Machine-learning estimates, not calculations

monoclinic HfO2 (P2_1/c), Na at the Hf position adjacent to Te at the O position / ML-DFT-HSE06 (remark: shallow levels aren't counted) / transition level (5+/3+) above E_v: 1.05 eV
monoclinic HfZrO4 (Pc), C at the Zr position adjacent to Cu at the Zr position, an ordered alloy / ML-estimated DFT-HSE06 (remark: shallow levels aren't counted) / double acceptor level (−/2−) above E_v: 1.98 eV